crystal, space group, system, functional, remark, result
YScSe3, C2/m, "Hf on Sc's site, in the growth that favours it most", ML-r²SCAN+rVV10 with HSE06 band edges, further charges may be stable, formation energy ΔE_f with the Fermi level at the center of the bandgap -0.66 eV
monoclinic Pd3Ag18SrNa6F32, Pc, -, ML-r²SCAN, -, electron effective mass 3.2 m0
cubic lead(II) selenide, Fm-3m, "Pb-site Tb, in the growth that favours it most", ML-r²SCAN+rVV10 with HSE06 band edges, further charges may be stable, formation energy ΔE_f with the Fermi level at the center of the bandgap -0.20 eV
orthorhombic In4Tl3KSe6S2, Cmcm, -, ML-r²SCAN+rVV10, -, bulk modulus K 35.5 GPa